Output of a DFT surrogate (not simulated directly).

We ran ML-HSEsol on Ga2N7P3 in P-421m and found that its predicted band gap is 4.14 eV.
When Ca5TeS4 in C2/m is calculated with ML-hybrid DFT (HSE06), the predicted band gap is 2.28 eV.
When Nb3NiO8 in Cm is calculated with ML-hybrid DFT (HSE06), the predicted band gap is 0.42 eV.
We ran ML-hybrid DFT (HSE06) on C2N4SrZn in Ccce and found that its predicted band gap is 4.65 eV.
We ran ML-hybrid DFT (HSE06) on Sr5SiP2 in Pnma and found that its predicted band gap is 0.92 eV.
We ran ML-hybrid DFT (HSE06) on Hg2InLiTe4 in I212121 and found that its predicted band gap is 1.15 eV.
When RbKPtSe2 in P2/m is calculated with ML-hybrid DFT (HSE06), the predicted band gap is 1.96 eV.
When AsBe3InTe3 in Pmn21 is calculated with ML-HSEsol, the predicted band gap is 1.93 eV.
When V2O5 in C2/c is calculated with ML-GW (G₀W₀@r2SCAN), the predicted band gap is 2.33 eV.
When CrF5 in Pbcm is calculated with ML-hybrid DFT (HSE06), the predicted band gap is 3.00 eV.
We ran ML-hybrid DFT (HSE06) on N4NbY2Zr in P63mc and found that its predicted band gap is 0.00 eV.
When H8O8SnSr2 in P21/c is calculated with ML-hybrid DFT (HSE06), the predicted band gap is 5.74 eV.
When Cu2F12Rb in P1 is calculated with ML-hybrid DFT (HSE06), the predicted band gap is 1.67 eV.
We ran ML-hybrid DFT (HSE06) on NaS7SiSm3 in P63 (remark: 4f levels left out) and found that its predicted band gap is 2.97 eV.
We ran ML-hybrid DFT (HSE06) on CdHgS4Zn2 in Pmn21 and found that its predicted band gap is 2.17 eV.
When N6W2Zn3 in Amm2 is calculated with ML-hybrid DFT (HSE06), the predicted band gap is 2.07 eV.
We ran ML-hybrid DFT (HSE06) on Ca10InNb5Te24 in P-1 and found that its predicted band gap is 0.86 eV.
We ran ML-hybrid DFT (HSE06) on CoFeO8V2 in P-1 and found that its predicted band gap is 2.83 eV.
We ran ML-hybrid DFT (HSE06) on Al2As4BeGe in I-42m and found that its predicted band gap is 1.34 eV.
We ran ML-hybrid DFT (HSE06) on La3Sb2Te in Immm and found that its predicted band gap is 0.00 eV.
When PRuSi in Cm is calculated with ML-hybrid DFT (HSE06), the predicted band gap is 0.64 eV.
When Ag2O6TeZr in C2/m is calculated with ML-hybrid DFT (HSE06), the predicted band gap is 3.08 eV.
When Cr4O3(AsO4)2 in P-1 is calculated with ML-hybrid DFT (HSE06), the predicted band gap is 3.28 eV.
When Cs2Sn12Zn in Fm-3 is calculated with ML-hybrid DFT (HSE06), the predicted band gap is 0.58 eV.
We ran ML-HSE06+D3 on GeSi5As4 in C2/m and found that its predicted band gap is 1.28 eV.
We ran ML-HSEsol on Ge2In12S9Te7Zn3 in P2/m and found that its predicted band gap is 1.17 eV.
We ran ML-hybrid DFT (HSE06) on Lu2CO in P4/mmm and found that its predicted band gap is 0.00 eV.
We ran ML-hybrid DFT (HSE06) on CaClI2Tl in Cmcm and found that its predicted band gap is 4.03 eV.
We ran ML-G0W0 with spin-orbit coupling on C19H11N3 in P-1 and found that its predicted band gap is 3.03 eV.
When Al3O14PaSi2Sr3 in P321 is calculated with ML-G0W0 with spin-orbit coupling, the predicted band gap is 6.86 eV.
When CdInPSe in P212121 is calculated with ML-hybrid DFT (HSE06), the predicted band gap is 1.40 eV.
When CdCsSb in P4/nmm is calculated with ML-hybrid DFT (HSE06), the predicted band gap is 0.30 eV.